Estimates, from a fitted model

Table. ML-estimated work function Φ [electron volts].
In0.42TeCr0.42 is 4.68
Ag1 F20 Hg3 Zr3 is 6.12
Ni5 Si3 is 4.90
Cs2 I6 Se1 is 5.05
Fe0.9Ni0.1S1.88 is 4.86
Bi2 Cs2 Mg1 S5 is 4.37
La0.48Ca0.52B6 is 2.79
Ge2 S6 Sn1 is 5.38
Cl1 Tb1 Te1 is 4.63
Br1 I1 N2 S2 Sc4 is 4.72
Ba1 Sn4 is 3.63
Ge2 V1 is 4.64
As2 Cr1 is 4.74
N4 Sb23 is 4.51
Fe2 O12 Se9 is 5.46
Sr3Pd0.3Mn1.7S7 is 4.36
Ga4 Mg1 (space group I4/mmm, tetragonal) is 4.11
Ho2ErSbP2 is 4.13
Al6 Dy3 V2 is 3.85
CH6NGeBr3 is 4.78
Co2Pd3 is 4.79
Cs1 Fe2 N2 is 2.47
As4 Cu1 Na1 Sb3 is 4.42
La0.88Sr0.12MnO3 is 4.40